Task: estimate the ML-r2SCAN result for BiGa12O3 (P4/mmm).
Answer: ε2 at 633 nm 29

Q: What does ML-r2SCAN give for HfSiSe (P4/nmm)?
A: The ε2 at 633 nm is 8.

Task: estimate the ML-r2SCAN result for IrNi9Pt3Ti3V24 (P-1).
Answer: ε2 at 633 nm 32

Task: estimate the ML-r2SCAN result for AgGa14Re (P4/mmm).
Answer: ε2 at 633 nm 38

Q: What does ML-r2SCAN give for MnNb2V12Zr3 (P-43m)?
A: The ε2 at 633 nm is 36.

Task: estimate the ML-r2SCAN+rVV10 result for NbS4Sc (C2/m).
Answer: ε2 at 633 nm 13

Task: estimate the ML-r2SCAN result for Al2BaCu5 (Immm).
Answer: ε2 at 633 nm 11

Q: What does ML-r2SCAN+rVV10 give for Se3Ti4 (P2/m)?
A: The ε2 at 633 nm is 16.

Q: What does ML-r2SCAN give for YAu6Zn3 (P1)?
A: The ε2 at 633 nm is 18.

Task: estimate the ML-r2SCAN result for CoOsRe3 (Pmma).
Answer: ε2 at 633 nm 37

Task: estimate the ML-r2SCAN result for Fe2La6Mg (C2/m).
Answer: ε2 at 633 nm 23

Q: What does ML-r2SCAN give for ordered Zr0.75Ti0.25Au (P4mm)?
A: The ε2 at 633 nm is 26.